Machine-learning estimates for real and hypothetical materials (not first-principles results):

With ML-DFT (r2SCAN), we obtain for In4Rh4Dy in No. 194 a small-sphere absorption in water over the 700–1350 nm range of 5.4 μm²/μm³.

Calculations on Co26Zn15Sc4Zr4 in No. 187 with ML-DFT (r2SCAN) yield a small-sphere absorption in water over the 700–1350 nm range of 4.4 μm²/μm³.

With ML-DFT (r2SCAN), we obtain for Ca2HfTaAs4 in P2/m a small-sphere absorption in water over the 700–1350 nm range of 7.6 μm²/μm³.

With ML-DFT (r2SCAN), we obtain for Al3RuY2 in No. 166 a small-sphere absorption in water over the 700–1350 nm range of 5.5 μm²/μm³.

Calculations on SrNiPt2Si4 in P-3m1 with ML-DFT (r2SCAN) yield a small-sphere absorption in water over the 700–1350 nm range of 7.1 μm²/μm³.

With ML-DFT (r2SCAN), we obtain for Mg4CuAg2Sn3Pd13Au in Imm2 a small-sphere absorption in water over the 700–1350 nm range of 4.9 μm²/μm³.

With ML-DFT (r2SCAN), we obtain for Al3NiSc4 in No. 123 a small-sphere absorption in water over the 700–1350 nm range of 4.7 μm²/μm³.

Calculations on Mn6CrP4 in No. 187 with ML-DFT (r2SCAN) yield a small-sphere absorption in water over the 700–1350 nm range of 4.9 μm²/μm³.

Calculations on ZnPd3Ti in No. 12 with ML-DFT (r2SCAN) yield a small-sphere absorption in water over the 700–1350 nm range of 4.3 μm²/μm³.

With ML-r2SCAN+rVV10, we obtain for Pt2TiCaSb2 in No. 164 a small-sphere absorption in water over the 700–1350 nm range of 4.7 μm²/μm³.

With ML-DFT (r2SCAN), we obtain for Fe2Cu17Ni12Ge3Ir18 in No. 38 a small-sphere absorption in water over the 700–1350 nm range of 3.2 μm²/μm³.

With ML-DFT (r2SCAN), we obtain for Nb2Mg2Yb in No. 139 a small-sphere absorption in water over the 700–1350 nm range of 4.3 μm²/μm³.